ML-r²SCANh gives monoclinic lithium hexafluorogallate a ΔEf of -3.2 eV per atom.
ML-DFT (r2SCAN) predicts that Cs2ZnSbI (space group P21/m, no. 11) has an estimated energy gap of 1.4 eV.
ML-r²SCAN+rVV10 with HSE06 band edges predicts that the interface between Pd(111) and Li3PO4(110) has an n-type Schottky barrier height of 5.2 eV.
ML-HSE06+SOC gives the Al0.0625Ga0.9375P0.5Sb0.5/In0.125Ga0.875As0.6875Sb0.3125 heterojunction, (001) orientation, at the in-plane lattice constant of GaAs (remark: this method failed a lab check) a valence-band edge of Al0.0625Ga0.9375P0.5Sb0.5 above that of In0.125Ga0.875As0.6875Sb0.3125 of -0.2 eV.
ML-DFT (r2SCAN) gives Ru-doped Ir at 850 K a grain boundary segregation free energy of -0.1 eV.
ML-DFT (r2SCAN) predicts that amorphous SiO2/HfO2 with an oxide layer of 50% P and 50% U (remark: a learned potential made the glass; this method failed a lab check; the HfO2 is largely crystalline) has a threshold voltage shift ΔVth of -0.45 V.
ML-hybrid DFT (HSE06) predicts that the F_O defect in Sr3SnO4 (space group P63mc, no. 186) (remark: further charges may be stable) has a (0/+) CTL above the VBM of 2.4 eV.
ML-DFT (r2SCAN) gives RbNH2SO3(100) surface (space group Pbcm, no. 57) (from the bulk band edges) an ionization potential of 6.7 eV.
ML-r²SCAN+rVV10 gives Cu3Ge(001) on top of Ga7Te10(01-12) (remark: this method failed a lab check) a work of separation of 0.9 J m-2.
ML-DFT (r2SCAN) gives TiHf2C2 (space group C2/c, no. 15) a room-temperature resistivity of 29 μΩ-cm.
ML-DFT (r2SCAN) gives BaNi2Ge (space group R-3m, no. 166) a room-temperature resistivity of 17 μΩ-cm.
ML-r²SCAN with HSE06's shift predicts that amorphous Hf19.1Ta8.9Zr3.8O68.2 (remark: a learned potential made the glass; this method failed a lab check) has an estimated Tauc bandgap Eg of 4.9 eV.
ML-r²SCAN+rVV10 predicts that Ba2Be3Co4HgTe10(111) surface (space group C2/m, no. 12) (from the bulk band edges) has an ionization potential of 4.8 eV.
ML-r²SCAN+rVV10 predicts that La6As2PTe3 (space group C2/m, no. 12) has an elastic shear modulus of 38 GPa.
ML-RPBE gives the (001) surface of Fe2Co10Bi3Pd2 (space group P-42m) a ΔE_H (RPBE) of 0.3 eV.
ML-r²SCAN+rVV10 with HSE06 band edges gives Pm-3m YPt3(110) on P42/mnm Bi2MgO6(110) (remark: this method failed a lab check) an n-type Schottky barrier height of -1.0 eV.
ML-r²SCAN+rVV10 gives amorphous Si27.7Sn5.7O66.7 (remark: a learned potential made the glass) an E of 67 GPa.
ML-r²SCAN+rVV10 with HSE06 band edges gives the AuIn2(111)/monolayer GaSe junction (remark: this method failed a lab check) an n-type Schottky barrier height of 0.8 eV.
ML-r²SCAN on a learned potential's paths gives Ni vacancy diffusion in nickel molybdate (NiMoO4) (space group P2/c, no. 13) (ion charge: 2, path: the easiest) an activation energy for migration of 1.8 eV.
an ML model of a dielectric-dependent hybrid+SOC predicts that the SrZrO3/NaNb0.75Sb0.25O3 heterojunction, (001) orientation, at the in-plane lattice constant of KTaO3 (remark: this method failed a lab check) has a conduction-band edge of NaNb0.75Sb0.25O3 above that of SrZrO3 of -2.2 eV.
an ML model of a learned potential gives amorphous Mg37Si34Al25Sc4 oxide a density of 2.7 g cm⁻³.
ML-DFT (r2SCAN) gives RbBaGeTaO6 (space group P-1) (remark: without LO-TO splitting) a highest Γ-point phonon frequency of 900 cm^-1.
ML-hybrid DFT (HSE06) predicts that the Al_N defect in Ba3Al4N6 (space group P312, no. 149) (remark: further charges may be stable) has a (0/+) CTL above the VBM of 1.6 eV.
ML-BEEF-vdW, on RPBE's structures predicts that TiPd6Sn(111) surface (space group Fm-3m, no. 225) has a BEEF-vdW hydrogen adsorption energy E_ads of -0.5 eV.
ML-DFT (r2SCAN) gives calcium carbonate (CaCO3) (space group Cmmm, no. 65) a static k value of 9.
ML-r²SCAN and r²SCAN+rVV10 predicts that ZnGaAlS2Se2 (space group P1, no. 1) has a static k value of 8.
an ML model of a dielectric-dependent hybrid+SOC gives K0.5Ag0.5TaO3/KSbO3 on PrScO3(001) (remark: this method failed a lab check) a conduction-band edge of KSbO3 above that of K0.5Ag0.5TaO3 of -2.5 eV.
ML-DFT (r2SCAN) gives CeZr11O24 (space group Cm, no. 8) a ΔEf of -3.7 eV per atom.
ML-r²SCAN+rVV10 predicts that Ba5In (space group P6122, no. 178) has an estimated energy gap of 0.0 eV.
ML-DFT (PBEsol) gives Cr3Al4Si (space group P4/mmm) an elastic shear modulus of 87 GPa.
an ML model of the study of a defect (r²SCAN+rVV10, against HSE06's band edges) predicts that the Nb_W defect in tungsten diselenide (WSe2) (space group P63/mmc, no. 194) (remark: further charges may be stable) has a defect formation energy E_f (EF at midgap, most favorable chemical potentials) of -0.4 eV.
ML-r²SCAN+rVV10 gives As4S3 (space group P213) an elastic shear modulus of 5 GPa.